Estimates, from a fitted model

Columns: ML-estimated melting point [kelvin]; ML-estimated indentation hardness [gigapascals]; ML-estimated Debye temperature [K]; ML-estimated total thermal conductivity [W m⁻¹ K⁻¹]; ML-estimated mean atomic volume [Å³]
SrMg(SiO₃)₂ (C2/c, no. 15): 1675, 7.6, 591, 4.42, 11.6
Dy₂FeGeS₆: 1487, 3.86, 293, 1.31, 21
KHoI₃ (P2₁/c, no. 14): 912, 0.82, 119, 1.34, 39
LiB3Zn4N6: 1415, 8.4, 487, 4.61, 11.0
CrInAuF9: 649, 2.96, 214, 1.25, 14.2
Br₂₁Cs₇HgW₃: 813, 0.89, 112, 0.464, 35
LiSmCl₄: 864, 0.86, 238, 1.09, 24
K₂La₀.₈₅Ce₀.₁₅Br₅: 890, 0.59, 161, 0.67, 34